# Approximate values from a learned model for real and hypothetical materials

a HfTi3O8(101) slab in I-42d, no. 122 was studied in ML-r²SCAN+rVV10, where its valence band maximum below the vacuum level equals 7.49 eV.
the junction between SrTiO3 and K0.5Na0.5SbO3 on KTaO3(001) was studied in an ML model of a dielectric-dependent hybrid with spin–orbit coupling (remark: this method failed a lab check), where its VBO (SrTiO3 relative to K0.5Na0.5SbO3) equals 0.72 eV.
Sc2Mg2CuAu2Zn in P-4m2, no. 115 was studied in ML-DFT-HSE06, where its predicted band gap equals 0.00 eV.
Within ML-HSE06 with spin–orbit coupling, the junction between In0.125Al0.5Ga0.375N and InAlN (In content 12.5%) on ZnO(0001) (remark: this method failed a lab check) is found to have a VBO (In0.125Al0.5Ga0.375N relative to In0.125Al0.875N) of 0.18 eV.
Within ML-DFT-r2SCAN, a LuSi contact on AlGaSb2(001) is found to have a specific interface energy γi of 0.42 J/m2.
Ac2O3 in Pna21, no. 33 was studied in ML-r²SCAN and HSE06, where its static dielectric constant ε0 equals 23.5.
VMo8 in I4/mmm was studied in ML-DFT-r2SCAN, where its heat of formation equals -0.05 eV per atom.
Within an ML model of a learned potential, amorphous S oxynitride with 25% N is found to have a mass density of 3.03 g/cm3.
LiCrS2 in P-3m1, no. 164 (for T = 300 K) was studied in ML-DFT-r2SCAN, where its phonon thermal conductivity of the isotopically pure crystal equals 9.9 W/m-K.
Within ML-HSE06 with spin–orbit coupling, the junction between AlSb and InAlN (In content 12.5%) on GaN(10−10) (remark: this method failed a lab check) is found to have a CBO (In0.125Al0.875N relative to AlSb) of 0.50 eV.
Within ML-r²SCAN+rVV10, Ag2MgBr4 in Pnma, no. 62 is found to have a predicted band gap of 2.49 eV.
LaScFe2Ge2C in Cm was studied in ML-DFT-r2SCAN, where its plasma energy ħω_p equals 1.29 eV.
an Y5Si3 contact on SiGe(110) was studied in ML-r²SCAN with HSE06 band edges (remark: this method failed a lab check), where its electron barrier height equals 0.54 eV.
Within ML-RPBE, a MnCoB3(110) slab in Cmcm, no. 63 is found to have an energy of fluorine adsorption with the revised Perdew–Burke–Ernzerhof (RPBE) functional of -0.59 eV.
Ca2LaAgTe4 in P2/m was studied in ML-DFT-HSE06, where its predicted band gap equals 1.27 eV.
BiInO3/Ba0.5Sr0.5ZrO3 on Ca0.5Pb0.5HfO3(001) was studied in an ML model of a dielectric-dependent hybrid with spin–orbit coupling (remark: this method failed a lab check), where its VBO (BiInO3 relative to Ba0.5Sr0.5ZrO3) equals 1.23 eV.
Within ML-r²SCAN+U, CuMn6O13 in P-1, no. 2 is found to have a valence-band hole effective mass of 8.3 m₀.
Within ML-r²SCAN+rVV10, a-Al0.68Sn0.32Ox (remark: a learned potential made the glass) is found to have an E_form of -2.65 eV per atom.
Within ML-r²SCAN+rVV10, BaSrCa2S4 in R-3m, no. 166 (remark: without LO-TO splitting) is found to have a highest Γ-point phonon frequency of 293 cm^-1.
Within ML-r²SCAN+rVV10, Ag2PSe5 in P1, no. 1 is found to have a predicted band gap of 0.07 eV.
the V(110)–1L HfS2 interface was studied in ML-r²SCAN+rVV10, where its unrelaxed work of separation W_sep equals 2.86 J/m2.
Within ML-r²SCAN+rVV10, a Hg2In2Te(01-15) slab in R-3m, no. 166 is found to have a workfunction of 4.12 eV.
a-Nb0.66Ge0.23Sr0.11Ox was studied in ML-r²SCAN+rVV10 (remark: a learned potential made the glass), where its elastic modulus (E) equals 63 GPa.
Ca3IrPdRu2Pt3 in P3m1 was studied in ML-r²SCAN+rVV10, where its bulk modulus equals 147 GPa.
Within ML-HSE06 with spin–orbit coupling, GaAs0.5Sb0.5/MgSe0.875Te0.125 on In0.1875Al0.8125As(001) (remark: this method failed a lab check) is found to have a VBO (GaAs0.5Sb0.5 relative to MgSe0.875Te0.125) of 1.83 eV.
Ru(CS)3(BF4)2·3H2O in R-3, no. 148 was studied in ML-r²SCAN+rVV10, where its predicted band gap equals 3.15 eV.
a La3Pd2Al3(001) slab in Cmcm, no. 63 was studied in ML-DFT-r2SCAN, where its surface energy γ equals 0.99 J/m2.
the junction between SiSn (Sn content 9.375%) and SiGe (Ge content 90.625%) on Si0.3125Ge0.6875(001) was studied in ML-HSE06 with spin–orbit coupling (remark: this method failed a lab check), where its VBO (Si0.90625Sn0.09375 relative to Si0.09375Ge0.90625) equals -0.48 eV.
KTlCdF6 in P312, no. 149 was studied in ML-DFT-HSE06, where its predicted band gap equals 5.15 eV.
orthorhombic La4O4Se3(100)/orthorhombic Pd7Se4(010) was studied in ML-r²SCAN+rVV10 (remark: this method failed a lab check), where its separation work equals 1.19 J/m2.
CoF3 in P21/m, no. 11 was studied in ML-r²SCAN+U, where its heat of formation equals -2.06 eV per atom.
a ScPtCu(210) slab in Pnma, no. 62 was studied in ML-DFT-r2SCAN, where its surface energy γ equals 1.39 J/m2.